Estimates, from a fitted model

Columns: ML-estimated stiffness coefficient C11 [gigapascals]; ML-estimated elastic modulus E [GPa]
BaPd₃: 128 91
Mo₀.₅₁Nb₀.₄₉: 370 217
Cd₂C: 175 112
MnCoTe [Fm3̄m, No. 225]: 139 109
K₃Na₀.₉Li₀.₁Cr₂O₈: 57 38.8
ZrCu₀.₄₆₇₅Sb₀.₄₆₇₅: 202 156
Fe₀.₈₄Ni₀.₁₆: 200 181
Re₀.₇Y₀.₃: 287 164